| crystal | symmetry | functional | hole-band spin splitting [meV] |
|---|---|---|---|
| BaPdIrO6 | C2/c, no. 15 | ML-r2SCAN+SOC | 0.01 |
| Y2SO6 | P21/c, no. 14 | ML-r2SCAN+SOC | 0.00 |
| Li2MgSiO4 | Pc, no. 7 | ML-r2SCAN+SOC | 0.02 |
| C14H11IN2O4S | P21, no. 4 | ML-r2SCAN+SOC | 1.55 |
| BaZn4Se5 | P-4m2, no. 115 | ML-r2SCAN+SOC | 0.00 |
| Sr2AcPaAs4 | P2/m | ML-r2SCAN+SOC | 0.00 |
| C6H2Br2N2O | P212121, no. 19 | ML-r2SCAN+SOC | 0.39 |
| Rb3Hg2Cl2F5 | I4/mmm, no. 139 | ML-r2SCAN+SOC | 0.00 |
| Na2SrTi2Se6 | P222, no. 16 | ML-r2SCAN+SOC | 0.06 |
| Ca2CeThO6 | R3m, no. 160 | ML-r2SCAN+SOC | 17.13 |
| RhSbSe4 | C2/m | ML-r2SCAN+SOC | 0.00 |
| KLiBe2As2 | P-3m1, no. 164 | ML-r2SCAN+SOC | 0.00 |